Formula; Space group; Functional; Result
TiTaVPd; P4mm; ML-r²SCAN; bulk modulus B 173 GPa
hexagonal Ba3ScTe5; P6_3/mcm; ML-r2SCAN+rVV10; figure of merit ρλ along the optimal transport axis 23 ×10⁻¹⁶ Ω m²